| formula | space group | functional | average phonon frequency [1/cm] |
|---|---|---|---|
| MgBe12C5N2 | #164 | ML-r2SCAN | 624 |
| GeGaF5 | #15 | ML-r²SCAN+U | 270 |
| GaHF4 | #2 | ML-r²SCAN+rVV10 | 510 |
| Na2CuN | #63 | ML-r2SCAN | 235 |
| Ti3Zr3N | #227 | ML-r2SCAN | 210 |
| Ba3GdInS6 | #167 | ML-r²SCAN+rVV10 | 159 |
| Cs4NaAg3I6Cl2 | C2/c | ML-r²SCAN+rVV10 | 76 |
| Sr3MgSn2 | #1 | ML-r2SCAN | 108 |